Compound	Space group	Functional	Optical anisotropy Δn in the long-wavelength limit
GdHf2Pb4BrO13	P1, #1	ML-r²SCAN shifted to the HSE06 gap	0.070
ZnSc2GeO6	R3, #146	ML-r²SCAN shifted to the HSE06 gap	0.059
K2NpS4	I4/mmm, #139	ML-r²SCAN+rVV10 shifted to the HSE06 gap	0.31
BeZnBi2Sb4	I-4	ML-r²SCAN shifted to the HSE06 gap	0.242